# Output of a DFT surrogate for possibly hypothetical materials

A (101) slab of calcium cadmium selenide CaCd₂Se₃ [Cc, monoclinic] was studied in ML-r2SCAN meta-GGA, where its IP equals 5.9 eV.